amorphous Ta79La14Si7 oxide by ML-r2SCAN+rVV10 (remark: a learned potential made the glass) → density 7.1 g/cm³